Within an ML model of a dielectric-dependent hybrid with spin–orbit coupling, the KNb0.75Sb0.25O3/Ba0.5Sr0.5Sn0.75Ge0.25O3 heterojunction, pseudomorphic on KTaO3(001) (remark: this method failed a lab check) is found to have a VBO (KNb0.75Sb0.25O3 − Ba0.5Sr0.5Sn0.75Ge0.25O3) of 0.1 eV.

Within ML-r2SCAN+rVV10, the aluminum(111)–1L tin diselenide interface is found to have an unrelaxed W_sep of 4.9 J/m2.

Within ML-r²SCAN, the zirconium titanium carbide Zr5TiC6 in No. 148 is found to have a bulk resistivity at room temperature of 19 uOhm cm.

Within ML-r2SCAN+rVV10, two-layer VO(OH)2 (remark: this method failed a lab check) is found to have a separation work of 0.93 J/m2.

platinum(111) (Fm-3m)/copper gallium oxide (01-12) (R-3m) was studied in ML-r2SCAN+rVV10 with HSE06 band edges (remark: this method failed a lab check), where its Schottky barrier height for electrons equals 1.3 eV.

The (111) face of sodium strontium bromide Na6SrBr8 in No. 225 was studied in ML-r²SCAN, where its IP equals 6.5 eV.

melt-quenched amorphous (GeO2)0.48(SiO2)0.33(SrO)0.19 was studied in ML-r2SCAN+rVV10 (remark: a learned potential made the glass), where its elastic modulus (E) equals 59 GPa.

Zn vacancy in K2ZnO2 in Pbcn was studied in ML-r2SCAN with HSE06 band edges (remark: further charges may be stable), where its (0/+) level relative to the valence band maximum equals 0.7 eV.